Estimated by a model fitted to DFT

| compound | method | work per unit area to separate the interface into two free surfaces [J/m2] |
|---|---|---|
| tetragonal Zr5Te4(110) on monoclinic CuAl(10-1) | surrogate r2SCAN+rVV10 | 1.27 |